Within ML-HSE06 + SOC, In0.25Ga0.75As/ZnSe on MgS0.6875Se0.3125(110) (remark: this method failed a lab check) is found to have a VBO (In0.25Ga0.75As relative to ZnSe) of 1.01 eV.
Within ML-HSE06 + SOC, In0.1875Al0.8125As0.0625P0.9375/AlAs on AlP0.9375Sb0.0625(001) (remark: this method failed a lab check) is found to have a VBO (In0.1875Al0.8125As0.0625P0.9375 relative to AlAs) of -0.45 eV.
In0.25Al0.75As0.5P0.5/Zn0.375Cd0.0625Mg0.5625S0.4375Se0.5625 on In0.125Al0.0625Ga0.8125As(001) was studied in ML-HSE06 + SOC (remark: this method failed a lab check), where its VBO (In0.25Al0.75As0.5P0.5 relative to Zn0.375Cd0.0625Mg0.5625S0.4375Se0.5625) equals 1.13 eV.
the interface of AlGaAs (Al content 31.25%) with In0.125Al0.875As0.375P0.625, (110) orientation, at the in-plane lattice constant of GaAs was studied in ML-HSE06 + SOC (remark: this method failed a lab check), where its VBO (Al0.3125Ga0.6875As relative to In0.125Al0.875As0.375P0.625) equals 0.56 eV.
Within ML-HSE06 + SOC, the interface of InGaAs (In content 56.25%) with Hg0.125Mg0.875S0.9375Te0.0625, (001) orientation, at the in-plane lattice constant of GaAs (remark: this method failed a lab check) is found to have a VBO (In0.5625Ga0.4375As relative to Hg0.125Mg0.875S0.9375Te0.0625) of 1.70 eV.
the interface of Al0.875Ga0.125As0.625P0.375 with InGaAs (In content 43.75%), (110) orientation, at the in-plane lattice constant of GaAs was studied in ML-HSE06 + SOC (remark: this method failed a lab check), where its VBO (Al0.875Ga0.125As0.625P0.375 relative to In0.4375Ga0.5625As) equals -0.83 eV.
Within ML-HSE06 + SOC, the interface of In0.875Al0.125As0.1875P0.8125 with In0.875Ga0.125As0.625P0.375, (001) orientation, at the in-plane lattice constant of InP (remark: this method failed a lab check) is found to have a VBO (In0.875Al0.125As0.1875P0.8125 relative to In0.875Ga0.125As0.625P0.375) of -0.31 eV.
the interface of InGaAs (In content 37.5%) with In0.375Al0.25Ga0.375As0.5625P0.4375, (110) orientation, at the in-plane lattice constant of GaAs was studied in ML-HSE06 + SOC (remark: this method failed a lab check), where its VBO (In0.375Ga0.625As relative to In0.375Al0.25Ga0.375As0.5625P0.4375) equals 0.42 eV.
Si0.6875Ge0.3125/Si0.25Ge0.75 on Si(001) was studied in ML-HSE06 + SOC (remark: this method failed a lab check), where its VBO (Si0.6875Ge0.3125 relative to Si0.25Ge0.75) equals -0.46 eV.
Within ML-HSE06 + SOC, ZnTe/AlAs0.125Sb0.875 on In0.6875Ga0.3125As(001) (remark: this method failed a lab check) is found to have a VBO (ZnTe relative to AlAs0.125Sb0.875) of -0.33 eV.
Within ML-HSE06 + SOC, the interface of AlGaP (Al content 87.5%) with AlAsP (P content 81.25%), (001) orientation, at the in-plane lattice constant of In0.375Al0.625As (remark: this method failed a lab check) is found to have a VBO (Al0.875Ga0.125P relative to AlAs0.1875P0.8125) of 0.01 eV.
Within ML-HSE06 + SOC, the interface of InGaSb (In content 18.75%) with InAs, (001) orientation, at the in-plane lattice constant of AlAs (remark: this method failed a lab check) is found to have a VBO (In0.1875Ga0.8125Sb relative to InAs) of 0.87 eV.
Within ML-HSE06 + SOC, the interface of InGaAs (In content 62.5%) with In0.6875Al0.3125As0.5P0.5, (001) orientation, at the in-plane lattice constant of InAs0.6875P0.3125 (remark: this method failed a lab check) is found to have a VBO (In0.625Ga0.375As relative to In0.6875Al0.3125As0.5P0.5) of 0.28 eV.
Within ML-HSE06 + SOC, the interface of InGaAs (In content 25%) with AlGaAs (Al content 75%), (001) orientation, at the in-plane lattice constant of In0.25Al0.75As (remark: this method failed a lab check) is found to have a VBO (In0.25Ga0.75As relative to Al0.75Ga0.25As) of 0.37 eV.
Within ML-HSE06 + SOC, the interface of AlGaAs (Al content 62.5%) with In0.1875Al0.8125As0.5625P0.4375, (001) orientation, at the in-plane lattice constant of AlP0.8125Sb0.1875 (remark: this method failed a lab check) is found to have a VBO (Al0.625Ga0.375As relative to In0.1875Al0.8125As0.5625P0.4375) of 0.30 eV.
Within ML-HSE06 + SOC, Al0.5Ga0.5P/In0.875Ga0.125As0.8125P0.1875 on AlAs(001) (remark: this method failed a lab check) is found to have a VBO (Al0.5Ga0.5P relative to In0.875Ga0.125As0.8125P0.1875) of -0.74 eV.
Within ML-HSE06 + SOC, the interface of AlAsSb (Sb content 6.25%) with InP, (001) orientation, at the in-plane lattice constant of GaSb (remark: this method failed a lab check) is found to have a VBO (AlAs0.9375Sb0.0625 relative to InP) of 0.15 eV.
Within ML-HSE06 + SOC, the interface of AlGaAs (Al content 81.25%) with In0.5Al0.125Ga0.375As0.625P0.375, (001) orientation, at the in-plane lattice constant of In0.25Al0.75As0.25P0.75 (remark: this method failed a lab check) is found to have a VBO (Al0.8125Ga0.1875As relative to In0.5Al0.125Ga0.375As0.625P0.375) of -0.36 eV.
AlSb/In0.0625Al0.9375As0.625Sb0.375 on InP(001) was studied in ML-HSE06 + SOC (remark: this method failed a lab check), where its VBO (AlSb relative to In0.0625Al0.9375As0.625Sb0.375) equals 0.53 eV.
Within ML-HSE06 + SOC, the interface of GaAs with InAlP (In content 81.25%), (001) orientation, at the in-plane lattice constant of InP (remark: this method failed a lab check) is found to have a VBO (GaAs relative to In0.8125Al0.1875P) of 0.65 eV.
Within ML-HSE06 + SOC, the interface of Al0.4375Ga0.5625P0.6875Sb0.3125 with Al0.5Ga0.5As0.1875P0.8125, (001) orientation, at the in-plane lattice constant of In0.375Ga0.625P (remark: this method failed a lab check) is found to have a VBO (Al0.4375Ga0.5625P0.6875Sb0.3125 relative to Al0.5Ga0.5As0.1875P0.8125) of 0.63 eV.
Within ML-HSE06 + SOC, the interface of In0.75Ga0.25As0.9375Sb0.0625 with SiGe (Ge content 6.25%), (001) orientation, at the in-plane lattice constant of Si0.25Ge0.75 (remark: this method failed a lab check) is found to have a VBO (In0.75Ga0.25As0.9375Sb0.0625 relative to Si0.9375Ge0.0625) of 0.51 eV.
Within ML-HSE06 + SOC, the interface of Cd0.25Zn0.75S0.875Te0.125 with In0.25Al0.75As0.25P0.75, (110) orientation, at the in-plane lattice constant of GaAs (remark: this method failed a lab check) is found to have a VBO (Cd0.25Zn0.75S0.875Te0.125 relative to In0.25Al0.75As0.25P0.75) of -0.39 eV.
the interface of InAsSb (Sb content 12.5%) with CdSe, (001) orientation, at the in-plane lattice constant of InP was studied in ML-HSE06 + SOC (remark: this method failed a lab check), where its VBO (InAs0.875Sb0.125 relative to CdSe) equals 1.04 eV.
the interface of InAlAs (In content 62.5%) with AlGaSb (Al content 68.75%), (001) orientation, at the in-plane lattice constant of InP was studied in ML-HSE06 + SOC (remark: this method failed a lab check), where its VBO (In0.625Al0.375As relative to Al0.6875Ga0.3125Sb) equals -0.78 eV.
the interface of HgZnS (Hg content 68.75%) with HgMgS (Hg content 6.25%), (001) orientation, at the in-plane lattice constant of Si0.5625Ge0.4375 was studied in ML-HSE06 + SOC (remark: this method failed a lab check), where its VBO (Hg0.6875Zn0.3125S relative to Hg0.0625Mg0.9375S) equals 1.18 eV.
GaAs0.3125Sb0.6875/Zn0.125Mg0.875S0.625Te0.375 on GaSb(001) was studied in ML-HSE06 + SOC (remark: this method failed a lab check), where its VBO (GaAs0.3125Sb0.6875 relative to Zn0.125Mg0.875S0.625Te0.375) equals 1.47 eV.
Within ML-HSE06 + SOC, the interface of In0.625Al0.0625Ga0.3125P with In0.125Ga0.875P0.75Sb0.25, (001) orientation, at the in-plane lattice constant of GaP (remark: this method failed a lab check) is found to have a VBO (In0.625Al0.0625Ga0.3125P relative to In0.125Ga0.875P0.75Sb0.25) of -0.60 eV.
the interface of In0.3125Ga0.6875As0.375Sb0.625 with GaAsSb (Sb content 68.75%), (001) orientation, at the in-plane lattice constant of Al0.0625Ga0.9375As0.3125Sb0.6875 was studied in ML-HSE06 + SOC (remark: this method failed a lab check), where its VBO (In0.3125Ga0.6875As0.375Sb0.625 relative to GaAs0.3125Sb0.6875) equals 0.06 eV.
Within ML-HSE06 + SOC, the interface of GaP with GaAsP (P content 62.5%), (001) orientation, at the in-plane lattice constant of GaAs (remark: this method failed a lab check) is found to have a VBO (GaP relative to GaAs0.375P0.625) of -0.11 eV.
Within ML-HSE06 + SOC, the interface of AlP with AlGaP (Al content 6.25%), (001) orientation, at the in-plane lattice constant of GaAs (remark: this method failed a lab check) is found to have a VBO (AlP relative to Al0.0625Ga0.9375P) of -0.58 eV.
Within ML-HSE06 + SOC, the interface of In0.625Ga0.375As0.125P0.875 with Al0.1875Ga0.8125As0.375Sb0.625, (001) orientation, at the in-plane lattice constant of InP (remark: this method failed a lab check) is found to have a VBO (In0.625Ga0.375As0.125P0.875 relative to Al0.1875Ga0.8125As0.375Sb0.625) of -0.69 eV.